These calculated values have been blurred a little, so none is exact

Crystal; Space group; Case; Theory; Remark; Result
sinoite (Si2N2O); -; Al_Si-H_i complex; approximate HSE06; -; complex binding energy with E_F at the conduction band's bottom -0.81 eV
GaSb-I; -; Te_Sb substitutional defect adjacent to a vacancy left by a missing Ga atom; approximate HSE06; -; complex binding energy for total charge 0 1.21 eV
B4 ZnO; -; nearest-neighbour pair of a vacancy on the Zn sublattice and substitutional Ag on the Zn site; approximate HSE06; -; fixed-charge binding energy (q = +1) 0.57 eV
zinc-blende GaAs; -; complex of substitutional Ga on the As sublattice and N replacing an As atom; approximate HSE06; -; binding energy with pair and constituents neutral 0.51 eV
α-quartz SiO2; -; single B atom replacing Si and Ge on the Si sublattice on neighbouring sites; approximate HSE06; -; fixed-charge binding energy (q = -1) -0.16 eV
zinc-blende BN; -; V_B-V_N pair; approximate HSE06; v_N can rearrange into a lower defect; binding energy (Fermi level at the valence band's top) 2.72 eV
wurtzite GaN; -; vacancy left by a missing Ga atom with a single In atom replacing Ga as its nearest neighbour; approximate HSE06; "In_Ga–v_Ga(+1) can rearrange into a lower defect; In_Ga–v_Ga can rearrange into a lower defect"; +1/0 thermodynamic level below the CBM 3.22 eV
La2O3; -; interstitial Co atoms [+1], hexagonal, unpaired electrons: 2; approximate r2SCAN; -; energy barrier for diffusion (excluding formation) (within the (0 0 1) plane) 0.66 eV
c-BAs; -; vacancy left by a missing As atom and the V_B defect on neighbouring sites; approximate HSE06; "v_As–v_B can rearrange into a lower defect; v_As(+1) can rearrange into a lower defect"; charge-conserving binding energy for v_As(+1) + v_B(0) → v_As–v_B(+1) 2.02 eV
θ-Al2O3; -; Ga on Al's site next to a vacancy of Al; approximate HSE06; "Ga_Al–v_Al(-3) may not be converged; v_Al(-3) may not be converged"; binding energy associated with Ga_Al(0) + v_Al(-3) → Ga_Al–v_Al(-3) 0.59 eV
monoclinic ZrO2; -; Nb atom occupying a Zr site paired with an extra, interstitial O atom; approximate HSE06; Nb_Zr–O_i(+1) is lower with its parts further apart; E_C − ε(+1/-1) 3.14 eV
zinc-blende GaP; F-43m; Ga monovacancy paired with one H atom in an interstitial position at nearest-neighbour distance; approximate HSE06; -; transition level above valence band (-1/-2) 0.06 eV
cassiterite (SnO2); -; Zn occupying one Sn site adjacent to the Sb-on-Sn substitution; approximate HSE06; -; binding energy (positive if they attract) (Sb_Sn(+1) + Zn_Sn(0) → Sb_Sn–Zn_Sn(+1)) 0.32 eV
β-Si3N4; -; vacant silicon site beside phosphorus replacing a silicon atom; approximate HSE06; "the host may rearrange around P_Si–v_Si(+1); the host may rearrange around P_Si–v_Si(0); P_Si–v_Si can rearrange into a lower defect"; energy of the +1/0 transition above the valence band top 0.22 eV
polar orthorhombic HfO2; -; La on the Hf sublattice paired with substitutional Ta on the Hf site at nearest-neighbour distance; approximate HSE06; -; transition level above valence band (0/-1) 4.71 eV
cubic Y2O3; -; complex of one Ge atom in place of a host Y atom and a single Y vacancy at nearest-neighbour separation; approximate HSE06; "Ge_Y–v_Y(+2) can rearrange into a lower defect; the host may rearrange around Ge_Y–v_Y(+2); a lower state of Ge_Y–v_Y(+2) may be missing; the host may rearrange around Ge_Y–v_Y(+1)"; transition level for +2/+1 relative to the VBM 0.64 eV
2H-WSe2; P63/mmc; nearest-neighbor pair of a vacant W site and a Mo atom occupying a W site; approximate HSE06; at or just beyond a band edge in HSE06; +1/0 charge-state transition energy above the VBM -0.69 eV
rhombohedral LaAlO3; R-3c; nearest-neighbour configuration of Si at a site normally held by Al and the H interstitial; approximate HSE06; Si_Al–H_i(+2) is lower with its parts further apart; binding energy (positive if they attract) (Si_Al(+1) + H_i(+1) → Si_Al–H_i(+2)) -0.55 eV
ZnTe; F-43m; interstitial Ta diffusion, zinc-blende, charge +1, unpaired electrons: 2; approximate HSE06; The search reached its limit of time before it had tried every likely hop, so a lower path is likelier than usual; migration enthalpy (in all three dimensions) 1.34 eV
4H-SiC; -; Sc on Si's site next to interstitial C; approximate HSE06; -; thermodynamic charge transition level (+1/0) from the valence band 1.91 eV
HfSiO4; I41/amd; Ge migration by the interstitial mechanism, zircon-type, charge +4; approximate HSE06; r2SCAN's barrier changed by +0.46 eV from the smaller supercell to the larger, so it may not be converged in the cell's size; migration barrier (along [0 0 1]) 0.99 eV
beta-Ga2O3; -; magnesium replacing a gallium atom paired with a S_O substitution; approximate HSE06; -; +1/-1 charge-state transition energy above the VBM 2 eV
Si-I; -; Au_Si-V_Si complex; approximate HSE06; -; binding energy (positive if they attract) (Fermi level at mid-gap) 3.74 eV
alpha-Ge; -; nearest-neighbor pair of interstitial Li and a Sn atom occupying a Ge site; approximate HSE06; -; binding energy (positive if they attract) (Fermi level at the valence band's top) 0.22 eV